Estimated by a model fitted to DFT

formula	theory	remark	ideal work of separation [J/m2]
Y<sub>3</sub>Ge<sub>5</sub>(011) grown on strontium titanate (100)	ML-predicted r²SCAN+rVV10	this method failed a lab check: work of separation	1.9
calcium sulfate (001) grown on Li<sub>2</sub>CeP<sub>2</sub>(0001)	ML-predicted r²SCAN+rVV10	-	0.4
iridium trifluoride (10-11) grown on yttrium nitride (100)	ML-predicted r²SCAN+rVV10	-	2.4
lanthanum disilicate (011) grown on sodium magnesium fluoride (010)	ML-predicted r²SCAN+rVV10	-	1
praseodymium oxychloride (001) grown on SrCuAs(10-10)	ML-predicted r²SCAN+rVV10	-	0.7
osmium(0001) grown on strontium metasilicate (10-1)	ML-predicted r²SCAN+rVV10	this method failed a lab check: work of separation	0.9
zinc orthostannate (010) [spinel (110)] grown on cesium germanium iodide (11-20)	ML-predicted r²SCAN+rVV10	-	0.5
CuZn(110) on PtSi(210) (MnP structure)	ML-predicted r²SCAN+rVV10	this method has passed no lab check, and failed one on pairs that react	2.4
Fm-3m Au(100) on R32 Ni3Se2(01-12)	ML-predicted r²SCAN+rVV10	-	1
magnesium titanate (01-12) grown on cubic zirconia(110)	ML-predicted r²SCAN+rVV10	-	2.1
Fm-3m Ac(100) on I-43m Ca4Al6O13(100)	ML-predicted r²SCAN+rVV10	this method failed a lab check: work of separation	1.4
TaIr<sub>3</sub>(111) grown on calcium(100)	ML-predicted r²SCAN+rVV10	-	2.6
P4/nmm PaAs2(001) on Pm-3m TbZn(100)	ML-predicted r²SCAN+rVV10	-	2.5
lanthanum zirconate (110) grown on strontium metaniobate (010)	ML-predicted r²SCAN+rVV10	-	1.4
Co<sub>2</sub>FeAl(111) grown on CaAgP(10-10)	ML-predicted r²SCAN+rVV10	this method failed a lab check: work of separation	3.3
Fm-3m LaS(100) on I4/mcm Co2B(110)	ML-predicted r²SCAN+rVV10	-	2.4
scandium monogermanide (010) grown on orthorhombic perovskite barium titanate (010)	ML-predicted r²SCAN+rVV10	this method failed a lab check: work of separation	1.4
R-3c LaCuO3(01-12) on P-421c Pd4S(110)	ML-predicted r²SCAN+rVV10	-	2.6
niobium diboride (10-11) grown on barium bismuthate (111)	ML-predicted r²SCAN+rVV10	this method failed a lab check: work of separation	2.6
disilicon dinitride oxide (110) grown on lithium peroxide (0001)	ML-predicted r²SCAN+rVV10	-	1.8
Ba(110) on TiAl-ended Ti3AlC(001) (antiperovskite structure)	ML-predicted r²SCAN+rVV10	this method has passed no lab check, and failed one on pairs that react	1.4
aluminum(100) grown on MgSe<sub>2</sub>(110)	ML-predicted r²SCAN+rVV10	this method failed a lab check: work of separation	1
R-3m CuRhO2(10-11) on P63/mmc CuScO2(10-10)	ML-predicted r²SCAN+rVV10	-	2.1
Pm-3m VIr3(110) on Fm-3m KH(100)	ML-predicted r²SCAN+rVV10	this method failed a lab check: work of separation	1.5